Approximate values from a learned model for possibly hypothetical materials

When melt-quenched amorphous As₀.₂₅Te₀.₃Se₀.₄₅ is calculated with an ML model of a learned potential, the volumetric mass density is 4.77 g/cm^3.
We ran an ML model of a learned potential on melt-quenched amorphous Ga₀.₁₉As₀.₂₃Te₀.₂₆Se₀.₃₂ and found that its volumetric mass density is 4.89 g/cm^3.
We ran an ML model of a learned potential on melt-quenched amorphous magnesium silicon oxynitride (Si/(Mg+Si) = 0.39, N/(N+O) = 0.33) and found that its volumetric mass density is 2.84 g/cm^3.
We ran an ML model of a learned potential on melt-quenched amorphous Ge₀.₈₄Si₀.₀₄As₀.₁₂ and found that its volumetric mass density is 4.83 g/cm^3.
We ran an ML model of a learned potential on amorphous Si96Mg4 oxynitride with 36% N and found that its volumetric mass density is 2.60 g/cm^3.
When melt-quenched amorphous Si₀.₆₃Al₀.₂₅Mg₀.₀₇Ti₀.₀₅O₁.₈ is calculated with an ML model of a learned potential, the volumetric mass density is 2.36 g/cm^3.
We ran an ML model of a learned potential on amorphous Al60Si40 oxynitride with 21% N and found that its volumetric mass density is 2.78 g/cm^3.
When melt-quenched amorphous Ti₀.₃Si₀.₁₄Se₀.₅₆ is calculated with an ML model of a learned potential, the volumetric mass density is 3.82 g/cm^3.
When melt-quenched amorphous As₀.₃₈Te₀.₁₈Se₀.₄₄ is calculated with an ML model of a learned potential, the volumetric mass density is 4.58 g/cm^3.
We ran an ML model of a learned potential on melt-quenched amorphous silicon lanthanum oxynitride (La/(Si+La) = 0.12, N/(N+O) = 0.3) and found that its volumetric mass density is 3.08 g/cm^3.
We ran an ML model of a learned potential on melt-quenched amorphous silicon magnesium oxynitride (Mg/(Si+Mg) = 0.09, N/(N+O) = 0.3) and found that its volumetric mass density is 2.56 g/cm^3.
When amorphous Si70Ta19Sc11 oxynitride with 30% N is calculated with an ML model of a learned potential, the volumetric mass density is 3.79 g/cm^3.